Approximate values from a learned model for known or invented materials (not first-principles results)

Ba2AuZn5 (Cmcm)
functional: ML-r²SCAN
CIELAB lightness L*: 84

Pt₄CaRh₂As₃ (P-4m2)
functional: ML-r²SCAN
CIELAB lightness L*: 76

Al₄Os₂Ba₃ (Cm)
functional: ML-r²SCAN
CIELAB lightness L*: 73

AuNbV₂C (P4/mmm)
functional: ML-r²SCAN
CIELAB lightness L*: 79

Pt₁₂Pd₁₀SnIn₄ (P-4m2)
functional: ML-r²SCAN
CIELAB lightness L*: 83

PtRuTa₂ (I-4m2)
functional: ML-r²SCAN
CIELAB lightness L*: 79

SrGaSn3 (I4mm)
functional: ML-r²SCAN
CIELAB lightness L*: 83

Al₃Ho₂Ge (Pmm2)
functional: ML-r²SCAN
CIELAB lightness L*: 80

Sc2Cu (Im-3m)
functional: ML-r²SCAN
CIELAB lightness L*: 76

AgCoY (Cmm2)
functional: ML-r²SCAN
CIELAB lightness L*: 79

ScZr₃CN (Pmmn)
functional: ML-r²SCAN
CIELAB lightness L*: 72

InZn₂Zr₂ (Cmmm)
functional: ML-r²SCAN
CIELAB lightness L*: 76